ML-r²SCAN gives SrMoNiP2 in I-4m2 a solar absorptance at zero transmittance of 55 %. ML-r2SCAN+rVV10 gives Ca2InSbN in P21/m a solar absorptance at zero transmittance of 59 %.